Properties predicted by machine learning for materials that may not exist.

crystal  space group  system  theory  remark  transition level ε(0/+) measured from the VBM [eV]
TiSn2O4  No. 135  vanadium on the Ti site  ML-r2SCAN with HSE06 band edges  further charges may be stable  0.41
Ba3Sb2S7  C2/c  Ga on S's site  ML-r2SCAN+rVV10 with HSE06 band edges  further charges may be stable  1.42
GeSeS  No. 156  interstitial H (H_i)  ML-DD-RSH-CAM  further charges may be stable  1.23
ZnBeSe2  I-42d  Gd on Zn's site  ML-r2SCAN with HSE06 band edges  further charges may be stable; 4f levels left out  2.99